Machine-learning estimates, not calculations

{"formula": "Li(110) [Im-3m]/CuAu3(111) [Pm-3m] stack", "xc": "ML-predicted r2SCAN+rVV10", "work of separation per unit area [J m⁻²]": 2.41}
{"formula": "P-421c Pd4S(100) on Pbam Ca2SnO4(010)", "xc": "ML-predicted r2SCAN+rVV10", "remark": "this method failed a lab check: work of separation", "work of separation per unit area [J m⁻²]": 2}
{"formula": "YB2(11-20) [P6/mmm]/ZnSnP2(110) [I-42d] stack", "xc": "ML-predicted r2SCAN+rVV10", "remark": "this method failed a lab check: work of separation", "work of separation per unit area [J m⁻²]": 2.31}
{"formula": "Ta2B(101) [I4/mcm]/CaNb2O4(010) [Pbcm] stack", "xc": "ML-predicted r2SCAN+rVV10", "remark": "this method failed a lab check: work of separation", "work of separation per unit area [J m⁻²]": 1.13}